Q: What does ML-r²SCAN give for MoNb₂Zn₆ (P6₃/mmc, hexagonal)?
A: The predicted band-gap energy is 0.00 eV.

Q: What does ML-r²SCAN with hybrid band edges give for a-Ti₀.₈Ta₀.₂O₂.₁ in contact with 4H-SiC (remark: a learned potential made the glass; this method failed a lab check)?
A: The electron barrier height is -0.26 eV.

Task: estimate the ML-r²SCAN+rVV10 result for a-Si₀.₆₂Al₀.₂₂Ca₀.₁₆OxNy (N/(N+O) = 0.2) (remark: a learned potential made the glass).
Answer: Young's modulus E 103 GPa

Q: What does ML-PBEsol give for MgScSn (F4̄3m, cubic)?
A: The bulk modulus is 59 GPa.

Q: What does ML-r²SCAN+rVV10 with HSE06 band edges give for monolayer HfSe2 on TiN(110) (remark: this method failed a lab check)?
A: The electron injection barrier is 0.14 eV.

Task: estimate the ML-PBEsol result for Ta2B2As (R-3m).
Answer: predicted band-gap energy 0.00 eV

Task: estimate the ML-HSE06 with spin–orbit coupling result for the Ga₀.₉₃₇₅Al₀.₀₆₂₅As–Ga₀.₆₂₅Al₀.₃₇₅As heterointerface, pseudomorphic on AlAs(001) (remark: this method failed a lab check).
Answer: conduction band offset of Al₀.₃₇₅Ga₀.₆₂₅As with respect to Al₀.₀₆₂₅Ga₀.₉₃₇₅As 0.27 eV

Task: estimate the ML-r²SCAN result for TaB₂/InAlP₂(110).
Answer: specific interface energy γi 1.19 J/m2

Q: What does ML-r²SCAN give for Mg and Pd on each other's sites in MnPd6Mg (P4/mmm) (charge: 0)?
A: The formation energy of a close antisite pair is 0.33 eV.

Task: estimate the ML-r²SCAN+rVV10 result for La(NS₃)₃·6H₂O (P1̄, triclinic).
Answer: electron effective mass 4.5 mₑ

Task: estimate the ML-r²SCAN+rVV10 result for a-Bi₀.₄₉Mg₀.₄₃Li₀.₀₈O₁.₂₀₅ (remark: a learned potential made the glass).
Answer: mass density ρm 6.56 g cm⁻³

Q: What does ML-r²SCAN give for RhSbAs (P21/c)?
A: The ε(0) is 34.4.

Task: estimate the ML-RPBE result for Pd₃Sb (111) (Pm3̄m, cubic).
Answer: ΔE_H (RPBE) -0.31 eV

Task: estimate the ML-r²SCAN+rVV10 result for orthorhombic Bi₂S₃(100)/rhombohedral RbErS₂(0001) (remark: this method failed a lab check).
Answer: work of separation 0.30 J/m2

Q: What does ML-r²SCAN+rVV10 with HSE06 band edges give for the Tl(0001)/monolayer Bi₂Se₃ junction (remark: this method failed a lab check)?
A: The electron injection barrier is -0.89 eV.

Q: What does ML-r²SCAN+rVV10 with HSE06 band edges give for F-43m YNiSb(110) on P63/mmc MoSe2(0001), fit 2?
A: The valence band offset of YNiSb with respect to MoSe₂ is 0.86 eV.